Mn$_3$Ir$_2$Al in Fd$\bar{3}$m, #227, (111)-oriented surface by ML-RPBE => OH adsorption energy using the revised PBE functional of Hammer, Hansen and Nørskov -0.83 eV
Rh$_2$GaBi in P4/nmm, #129, (001)-oriented surface by ML-RPBE => CH$_3$ adsorption energy using the revised PBE functional of Hammer, Hansen and Nørskov 1.40 eV